{"compound": "crystalline Mo3ZrN4 on amorphous HfO2 with 4.5 O/nm² between them", "method": "ML-r²SCAN", "remark": "a learned potential made the glass; this method failed a lab check", "eWF [eV]": 4.9}
{"compound": "YGa6/6H-SiC(000-1) interface", "method": "ML-r2SCAN with HSE06 band edges", "remark": "this method failed a lab check", "barrier height ΦBn [eV]": 2.2}
{"compound": "CsHC4S4Cl6", "space_group": "C2/c", "method": "ML-r2SCAN+rVV10", "electron band mass [m_0]": 4}
{"compound": "a-Ti7Y2Ta", "method": "ML-r²SCAN", "remark": "a learned potential made the glass; the modulus is about 15% above a fully relaxed glass's", "elastic modulus (E) [GPa]": 67}
{"compound": "Y3Pd4Pb4", "space_group": "Immm", "system": "Pb and Pd on each other's sites, charge: 0", "method": "ML-r²SCAN", "formation energy of a pair of neighbouring anti-site defects [eV]": 1.0}
{"compound": "BaZn2Si2O7", "space_group": "Cmcm", "system": "Cl_O defect, in the growth regime where the defect forms most readily", "method": "ML-r2SCAN with HSE06 band edges", "remark": "further charges may be stable", "midgap formation energy [eV]": 1.2}
{"compound": "Co3B2", "space_group": "Cmmm", "method": "ML-r²SCAN", "bulk modulus K [GPa]": 268}
{"compound": "1L-α-In2Se3 (tetrahedral In down) contacted by Au(100)", "method": "ML-r2SCAN+rVV10", "unrelaxed work of separation W_sep [J/m^2]": 0.6}
{"compound": "AgAlSe2", "space_group": "R-3m", "system": "(0001) surface, from the bulk band edges", "method": "ML-HSE", "valence band maximum below the vacuum level [eV]": 4.7}
{"compound": "Al2IrO5", "space_group": "Cmcm", "method": "ML-PBE0", "high-frequency dielectric constant ε∞": 4.9}
{"compound": "Mg2Nb2Ag5Al", "space_group": "P4mm", "system": "(110) surface", "method": "ML-GGA-PBEsol", "work function φ [eV]": 4.3}
{"compound": "SrAl2O4", "space_group": "P2_1", "system": "Si_Al defect", "method": "ML-HSE", "remark": "further charges may be stable", "(1+/0) charge transition level above the VBM [eV]": 5.9}
{"compound": "C24H27BrO6", "space_group": "P1", "method": "ML-HSE", "estimated energy gap [eV]": 4.3}
{"compound": "Tl2Ba5Te5", "space_group": "Cmcm", "system": "(130) surface", "method": "ML-r²SCAN", "surface energy γ [J/m^2]": 0.3}
{"compound": "Be(0001)/Ni2B(101) (CuAl2 type)", "method": "ML-r2SCAN+rVV10", "remark": "this method failed a lab check", "interface separation energy [J/m^2]": 4.0}
{"compound": "Ga4Sn6Ir15Pt15", "space_group": "P4mm", "method": "ML-r²SCAN", "bulk modulus K [GPa]": 245}